Estimates from a network trained on simulations for known or invented materials (not first-principles results)

LaTiN3 (P-1) by ML-r2SCAN+SOC → α (VB spin splitting) 0.0000 eV Å
SnMgF6 (Fm-3m) by ML-r2SCAN shifted to the HSE06 gap → Abbe number Vd 96
Ag2HfTa2O8 (R-3) by ML-r2SCAN meta-GGA → averaged LO-phonon energy ELO 62.4 meV
LaCa9Al3 (C2/m) by ML-r2SCAN meta-GGA → absorptive part ε2 of the complex permittivity for 633 nm light 11.0
Sr2PbO4 (Pnma) by ML-r2SCAN meta-GGA → polaron-renormalized electron effective mass 0.70 m₀
NiMnSrP2 (I-4m2) by ML-r2SCAN meta-GGA → worst-axis ρ0λ 29.0 ×10⁻¹⁶ Ω m²
CrLiSe4 (Cm) by ML-r2SCAN+rVV10 → predicted band gap volume deformation potential 1.50 eV
BaMgS2O8 (C2/m) by ML-r2SCAN+U → predicted band gap volume deformation potential -4.30 eV
TaAl10 (Fd-3m) by ML-r2SCAN meta-GGA → reflectance at 550 nm 65.6 %
VGaSbO6 (P42nm) by ML-r2SCAN+U → predicted lowest direct bandgap 1.79 eV
W4Al (I4/m) by ML-r2SCAN meta-GGA → C11 447 GPa
Ir2Zn2ScHf (C2/m) by ML-r2SCAN meta-GGA → energy width ΔE of the hyperbolic window 0.000 eV
Mg3SiZr3 (C2/m) by ML-r2SCAN meta-GGA → formation energy with SOC -0.21 eV per atom
glassy Ti-doped SiO2 (4 cation % Ti) by ML-r2SCAN with HSE06's shift (remark: a learned potential made the glass; this method failed a lab check) → optical constant n at 633 nm 1.479
Ti2LiF6 (P-1) by ML-r2SCAN+U+rVV10 shifted to the HSE06 gap → real refractive index (589 nm) 1.53
Mg2Sb2O2Se3 (C2/m) by ML-r2SCAN meta-GGA → predicted lowest direct bandgap including spin-orbit interaction 0.64 eV